Estimates for ideal, clean interfaces

estimated r2SCAN+rVV10 run on trigonal Mg₃Nb₆O₁₁(101̄0) on wurtzite-stannite Cu₂CdSiS₄(010) finished: work of separation = 1.09 J/m^2
estimated r2SCAN+rVV10 run on NaCl-type NdS(100) on α-W(110) finished: work of separation = 2.08 J/m^2
estimated r2SCAN+rVV10 run on Pnma TiSi(001) on P-3m1 MgCl2(0001) (remark: this method failed a lab check: work of separation) finished: work of separation = 0.41 J/m^2
estimated r2SCAN+rVV10 run on P4/mmm SrNb4O6(001) on Pm-3n V3Ge(100) finished: work of separation = 1.97 J/m^2
estimated r2SCAN+rVV10 run on cubic YB₆(110) on orthorhombic Ta₅B₆(010) finished: work of separation = 3.89 J/m^2
estimated r2SCAN+rVV10 run on Fm-3m TiN(100) on I4/mmm Ca2ZnN2(001) (remark: this method failed a lab check: work of separation) finished: work of separation = 0.79 J/m^2
estimated r2SCAN+rVV10 run on cubic Nb₃Ge(100) on body-centered cubic Li(110) finished: work of separation = 2.05 J/m^2
estimated r2SCAN+rVV10 run on Fm-3m Cu(111) on C2/m BaBiO3(111) (remark: this method failed a lab check: work of separation) finished: work of separation = 1.79 J/m^2